Machine-learning estimates, not calculations

ML-predicted r2SCAN+rVV10 run on Im-3m W(100) on Pnma SrNbO3(101) finished: work of separation (WoS) = 3.2 J m⁻²
ML-predicted r2SCAN+rVV10 run on cubic indium phosphide (111)A covered by face-centered cubic palladium(110) (remark: this method failed a lab check: work of separation) finished: work of separation (WoS) = 3 J m⁻²
ML-predicted r2SCAN+rVV10 run on tetragonal lutetium phosphate (110) covered by zircon-type zirconium silicate (110) finished: work of separation (WoS) = 1.3 J m⁻²
ML-predicted r2SCAN+rVV10 run on B1 lithium fluoride (100) covered by bcc chromium(100) (remark: this method failed a lab check: work of separation) finished: work of separation (WoS) = 0.8 J m⁻²
ML-predicted r2SCAN+rVV10 run on CsCl-type TiTc(110) covered by orthorhombic molybdenum diphosphide (021) finished: work of separation (WoS) = 3.8 J m⁻²
ML-predicted r2SCAN+rVV10 run on orthorhombic lanthanum gallate (100) covered by tetragonal zirconium silicon sulfide (001) (remark: this method failed a lab check: work of separation) finished: work of separation (WoS) = 0.6 J m⁻²
ML-predicted r2SCAN+rVV10 run on cubic LaCd(110) covered by tetragonal Zr3Te(110) finished: work of separation (WoS) = 2.5 J m⁻²
ML-predicted r2SCAN+rVV10 run on R-3m PtCoO2(0001) on P41212 SiO2(101) (remark: this method failed a lab check: work of separation) finished: work of separation (WoS) = 3.1 J m⁻²
ML-predicted r2SCAN+rVV10 run on hexagonal Nb3Se4(10-10) covered by tetragonal zirconium trialuminide (101) finished: work of separation (WoS) = 1.8 J m⁻²
ML-predicted r2SCAN+rVV10 run on orthorhombic titanium monosilicide (110) covered by face-centered cubic palladium(110) finished: work of separation (WoS) = 3.9 J m⁻²
ML-predicted r2SCAN+rVV10 run on MgCu2-type YPt2(110) covered by hexagonal hafnium diboride (10-11) finished: work of separation (WoS) = 3.5 J m⁻²
ML-predicted r2SCAN+rVV10 run on Fm-3m Ag(110) on I4/mmm Sr2ZnN2(110) (remark: this method failed a lab check: work of separation) finished: work of separation (WoS) = 1.1 J m⁻²